# Properties predicted by machine learning for known or invented materials (not calculations)

With ML-r²SCAN+U, we obtain for ZrV2O4 (Cmmm) a constant-volume specific heat (Cv, 298 K) of 0.528 kJ/(kg K).

Calculations on Sr4CrTaO8 (Cmmm) with ML-r²SCAN+U yield a constant-volume specific heat (Cv, 298 K) of 0.403 kJ/(kg K).

Calculations on rhombohedral Y6CoO12 (R-3) with ML-DFT (r2SCAN) yield a constant-volume specific heat (Cv, 298 K) of 0.487 kJ/(kg K).

Calculations on orthorhombic Nd4Bi2S9O36 (Pbcn) with ML-DFT (r2SCAN) yield a constant-volume specific heat (Cv, 298 K) of 0.453 kJ/(kg K).

With ML-DFT (r2SCAN), we obtain for orthorhombic Li2HfCd2IrF14 (Pna21) a constant-volume specific heat (Cv, 298 K) of 0.481 kJ/(kg K).

Calculations on monoclinic ordered As2Se3.75S1.25 (C2/c) with ML-r²SCAN+rVV10 yield a constant-volume specific heat (Cv, 298 K) of 0.335 kJ/(kg K).

Calculations on hexagonal YBeSi (P-6m2) with ML-DFT (r2SCAN) yield a constant-volume specific heat (Cv, 298 K) of 0.494 kJ/(kg K).

With ML-DFT (r2SCAN), we obtain for orthorhombic distrontium silicide (Pnma) a constant-volume specific heat (Cv, 298 K) of 0.357 kJ/(kg K).

Calculations on monoclinic AlP2O7 (P21/m) with ML-r²SCAN+U yield a constant-volume specific heat (Cv, 298 K) of 0.791 kJ/(kg K).

Calculations on monoclinic CsRbTlAlS4 (C2/c) with ML-r²SCAN+rVV10 yield a constant-volume specific heat (Cv, 298 K) of 0.320 kJ/(kg K).

Calculations on Ba3Sc2MoO9 (P-3m1) with ML-DFT (r2SCAN) yield a constant-volume specific heat (Cv, 298 K) of 0.412 kJ/(kg K).

With ML-r²SCAN+rVV10, we obtain for AlH2SI3 (P21) a constant-volume specific heat (Cv, 298 K) of 0.314 kJ/(kg K).

Calculations on rhombohedral Tl2HfTe3O12 (R-3m) with ML-DFT (r2SCAN) yield a constant-volume specific heat (Cv, 298 K) of 0.297 kJ/(kg K).

With ML-r²SCAN+U, we obtain for monoclinic GdHf5V3O14 (Cm) a constant-volume specific heat (Cv, 298 K) of 0.317 kJ/(kg K).

Calculations on Ba2TeO5 (Cm) with ML-r²SCAN+rVV10 yield a constant-volume specific heat (Cv, 298 K) of 0.333 kJ/(kg K).

With ML-DFT (r2SCAN), we obtain for YNiHf4 (Cmcm) a constant-volume specific heat (Cv, 298 K) of 0.170 kJ/(kg K).

With ML-DFT (r2SCAN), we obtain for orthorhombic Cr2B3 (Cmcm) a constant-volume specific heat (Cv, 298 K) of 0.587 kJ/(kg K).

With ML-DFT (r2SCAN), we obtain for orthorhombic CaInAlS4 (Cmcm) a constant-volume specific heat (Cv, 298 K) of 0.506 kJ/(kg K).

Calculations on Y5In3C4 (P4/mbm) with ML-DFT (r2SCAN) yield a constant-volume specific heat (Cv, 298 K) of 0.312 kJ/(kg K).

With ML-DFT (r2SCAN), we obtain for monoclinic La4CoPd (C2/c) a constant-volume specific heat (Cv, 298 K) of 0.206 kJ/(kg K).

With ML-DFT (r2SCAN), we obtain for BaCd2Sb2 (P-3m1) a constant-volume specific heat (Cv, 298 K) of 0.201 kJ/(kg K).

With ML-DFT (r2SCAN), we obtain for monoclinic Ca2Zr3O8 (C2/m) a constant-volume specific heat (Cv, 298 K) of 0.527 kJ/(kg K).

With ML-DFT (r2SCAN), we obtain for cubic InRhEr (F-43m) a constant-volume specific heat (Cv, 298 K) of 0.188 kJ/(kg K).

With ML-r²SCAN+rVV10, we obtain for monoclinic BaTa2F12 (C2) a constant-volume specific heat (Cv, 298 K) of 0.426 kJ/(kg K).